Estimates for ideal, clean interfaces

| formula | method | remark | work per unit area to separate the interface into two free surfaces [J m-2] |
|---|---|---|---|
| fluorite-type PtIn2(111)/hexagonal Ru7B3(10-10) interface | surrogate r2SCAN+rVV10 | - | 2.87 |
| MAX-phase Ti2GaN(0001)/hexagonal TlInS2(0001) interface | surrogate r2SCAN+rVV10 | this method failed a lab check: work of separation | 0.96 |
| rutile IrO2(100)/marcasite-type CuSe2(010) interface | surrogate r2SCAN+rVV10 | - | 1.1 |
| B2 TiRe(111)/γ′-Cu3Al(001) interface | surrogate r2SCAN+rVV10 | - | 3.98 |
| tetragonal Ni3P(100)/orthorhombic InBr(010) interface | surrogate r2SCAN+rVV10 | this method failed a lab check: work of separation | 1.28 |
| Pnma Sr3SiO(100) on Fm-3m PbS(110) | surrogate r2SCAN+rVV10 | - | 1.31 |
| P63/mmc Ti(10-10) on Cmce Ga(001) | surrogate r2SCAN+rVV10 | - | 3.22 |
| cubic MgPd(111)/rhombohedral MgAl2Se4(0001) interface | surrogate r2SCAN+rVV10 | this method failed a lab check: work of separation | 0.7 |